Estimates, from a fitted model

For each compound: ML-estimated band-gap energy [eV]; ML-estimated elastic modulus [GPa]; ML-estimated Debye temperature θ_D [kelvins]; ML-estimated highest optical phonon frequency [cm⁻¹]
CsSn₀.₅₄Ge₀.₄₆Br₃ 1.95 21 139 172
CsPbI₀.₆₂Br₂.₃₈ 2.28 19 115 130
Ba₀.₁₂Sr₂.₈₈Pr₂B₄O₁₂ 5.65 110 423 1301
Be₁.₈Ca₀.₂SiO₄ 8.19 230 882 1132
FeAg₇S₅ 0.95 43 174 314
LaTeF 1.76 90 265 273
Na₂Zn₀.₀₅Ge₂Cd₀.₉₅Se₆ 2.35 29 175 319
Cmc21 Li0.96Zn0.05Ge1.95Ga0.04N3 3.81 220 636 864
Cd₃TeS₂ 1.79 45 188 286
Dy₀.₂Y₁.₈O₃ 5.65 180 477 622
Gd₂Cr₃O₁₂ 2.60 64 325 964
Rb₂.₆₆Cs₀.₃₄AlO₃ 4.22 43 240 713
Fm3̄m Eu₀.₅₃Ba₀.₄₇O 1.69 110 310 260
NdEuO₃ 3.56 160 374 547
Ti₀.₆Ir₀.₄S₂ 0.74 80 292 384
Hg₀.₄Mn₀.₆Te 0.78 41 154 182
RbYSe2 3.23 60 236 193
tristrontium diphosphide 1.38 54 264 237
Pnma Mo₀.₉₆W₀.₀₄O₃ 2.95 100 404 1030
Eu₀.₀₁MgAl₁.₉₉O₄ 7.82 290 863 782
Er0.1Lu0.9FeO3 1.98 230 462 668
AlTe₄CoAg₂ 0.99 41 168 301
NaY0.96Ce0.04Te4O10 3.85 58 271 791
In₀.₁₃₂₅Sm₀.₃₉₇₅Ga₀.₃₇Al₀.₁As 0.83 100 276 307